Properties predicted by machine learning for known or invented materials (not calculations)

[ML-r2SCAN+rVV10] amorphous Nb47La33Ta20 oxide (remark: a learned potential made the glass): volumetric mass density = 5.8 g/cm^3
[ML-RPBE] ZrGeO4 in I41/amd, (211) surface: ΔE_CH₃* (RPBE) = 1.0 eV
[ML-r2SCAN] (1 3 1) orthorhombic TiAs₅ surface in No. 65: E_ads of H₂O (r2SCAN) = -0.7 eV
[ML-r2SCAN+rVV10] Cu(001) bonded to spinel-structured MgAl₂O₄(001) (remark: this method failed a lab check): interfacial work of separation = 0.8 J m-2